Estimates only: a machine-learned model predicted what each named method would give, and no value below is a calculation or measurement. Some random noise has been added.

Result for the Te-on-Si substitution sitting between the Li (bcc) film and the Si(111) surface (remark: an idealized interface), ML-estimated r²SCAN level, interface segregation energy (lowest-energy interface site minus semiconductor bulk site): -2.9 eV.
ML-estimated r²SCAN puts the segregation energy per atom (most stable interface position minus a position inside the semiconductor) for the Co interstitial at the junction of NbCo₂Ga and Si(100) (remark: an idealized interface) at -2.1 eV.
Next is a vacancy whose nearest neighbours include two In and one Bi in Ge (remark: all defects neutral), where ML-estimated HSE06 puts the total vacancy-dopant binding energy at 3.76 eV.
Note on the TiIr₃ (relaxed from COD 1523588)/Si(100) heterointerface hosting Mn at an interstitial site (remark: an idealized interface): bulk-to-interface transfer energy (dopant energy at the best interface site minus that in the semiconductor) with ML-estimated r²SCAN is -2.64 eV.
With the ML-estimated HSE06 functional, the binding energy (positive if they attract) (between neutral defects) for the Te_Ge–Taᵢ complex in α-germanium works out to 0.9 eV.
Checked the ML-estimated HSE06 binding energy Eb (energy cost of separating the pair) for neutral pair from neutral constituents for the (F_C + La_C) complex in diamond (carbon) and got 7.3 eV.
Our ML-estimated r²SCAN estimate of the film-substrate work of separation (including relaxation, with the impurity remaining on the surface where it is more stable) for Tl(0001) on LiTaO₃(10-10) (lithium niobate structure) with F at 1.67 monolayer coverage where the two meet (remark: not checked against measurements) is 0.7 J/m^2.
The ML-estimated r²SCAN value of the segregation energy (dopant energy at the best interface site minus that inside the semiconductor) for the H interstitial at the plane of contact between Mo₃Si and Ge(111) (remark: an idealized interface) is about -0.99 eV.
